Estimates, from a fitted model

Columns: ML-estimated linear thermal expansion coefficient [×10⁻⁶ K⁻¹]; ML-estimated hardness H [GPa]
Rb1.16Cs0.84PdC2 21.7, 2.23
Co0.52Mg0.48O (Fm-3m) 11.8, 8.2
Ga3V5 10.5, 6.6
ScSi3 12.5, 6.3
CoMg2H6 19.7, 3.95
Sc0.91Yb0.09BO3 3.7, 8.1
Mn0.1Fe1.9N0.91 17.1, 7.9
MgCa2Ge2O7 8.7, 5.2
Mn6Ta7 8.4, 10.1
La2Cl3 20.4, 1.75
Au2Rh2AlCe 11.0, 5.2
Ti0.4Ni0.6ZrF6.5 10.7, 3.57
Mn3Ta7O19 6.1, 7.7
Fe1.9Zn0.1O3 (R-3c) 9.5, 8.4
Se3Tb2 (P-4m2) 13.1, 2.88
Ni2O 12.7, 4.52
Zr0.94Y0.06O1.962 8.7, 11.8
Ba5Tb4O11 10.9, 5.5
Fe1.44Co0.56O3 10.1, 9.1
CuCdTe2O6 (P2_1/c) 13.5, 3.72
Co0.22Zn0.78O 7.1, 5.0
Na0.99Fe0.4Ni0.6O2 11.4, 6.7
K3Ag20Te13 25.7, 0.61
CdHgH4 (P4/mmm) 26.0, 1.23